formula & theory & result \\
\hline
junction between Al$_{0.8125}$Ga$_{0.1875}$P$_{0.8125}$Sb$_{0.1875}$ and In$_{0.0625}$Al$_{0.9375}$P grown on GaAs(001) & ML-HSE06 with spin–orbit coupling & predicted E$_{g}$(Al$_{0.8125}$Ga$_{0.1875}$P$_{0.8125}$Sb$_{0.1875}$) 1.58 eV \\
junction between In$_{0.625}$Al$_{0.0625}$Ga$_{0.3125}$As and In$_{0.75}$Al$_{0.25}$As grown on In$_{0.625}$Al$_{0.375}$As(001) & ML-HSE06 with spin–orbit coupling & predicted E$_{g}$(In$_{0.625}$Al$_{0.0625}$Ga$_{0.3125}$As) 0.59 eV \\
junction between In$_{0.5}$Al$_{0.5}$As$_{0.875}$P$_{0.125}$ and AlAs$_{0.25}$Sb$_{0.75}$ grown on In$_{0.0625}$Ga$_{0.9375}$Sb(001) & ML-HSE06 with spin–orbit coupling & predicted E$_{g}$(In$_{0.5}$Al$_{0.5}$As$_{0.875}$P$_{0.125}$) 0.90 eV \\
junction between In$_{0.3125}$Ga$_{0.6875}$As$_{0.25}$P$_{0.75}$ and CdS$_{0.625}$Se$_{0.3125}$Te$_{0.0625}$ grown on GaAs(001) & ML-HSE06 with spin–orbit coupling & predicted E$_{g}$(In$_{0.3125}$Ga$_{0.6875}$As$_{0.25}$P$_{0.75}$) 1.73 eV \\
junction between Si$_{0.1875}$Ge$_{0.8125}$ and CdTe$_{0.8125}$Se$_{0.1875}$ grown on GaAs(001) & ML-HSE06 with spin–orbit coupling & predicted E$_{g}$(Si$_{0.1875}$Ge$_{0.8125}$) 0.80 eV \\
junction between In$_{0.1875}$Al$_{0.8125}$As and In$_{0.625}$Ga$_{0.375}$As grown on InP(001) & ML-HSE06 with spin–orbit coupling & predicted E$_{g}$(In$_{0.1875}$Al$_{0.8125}$As) 1.75 eV \\
junction between Al$_{0.25}$Ga$_{0.75}$P and ZnS$_{0.4375}$Se$_{0.5625}$ grown on AlAs$_{0.3125}$P$_{0.6875}$(001) & ML-HSE06 with spin–orbit coupling & predicted E$_{g}$(Al$_{0.25}$Ga$_{0.75}$P) 2.03 eV \\
junction between GaAs and Si$_{0.25}$Ge$_{0.75}$ grown on Si(001) & ML-HSE06 with spin–orbit coupling & predicted E$_{g}$(GaAs) 1.08 eV \\